Estimates, from a fitted model

For each compound: ML-estimated band gap [electronvolts]; ML-estimated Young modulus [GPa]; ML-estimated bulk modulus B [GPa]; ML-estimated volume per atom [Å³]
O4TbY2 is 4.86 178 144 14.7
CuGa$_{0.87}$In$_{0.13}$S$_2$ is 2.29 91 86 19.1
KSnP is 1.06 46.6 33.2 29
Be$_{0.1}$Zn$_{0.9}$S is 3.79 93 81 19.2
Dy2Se0.7O2.3 is 3.44 167 129 16.2
Hg$_2$IrO$_4$ is 1.15 78 111 14.3
Nb$_7$Cu$_3$O$_{19}$ is 1.70 130 132 11.7
K2SrSiS4 is 4.16 34.5 27.6 26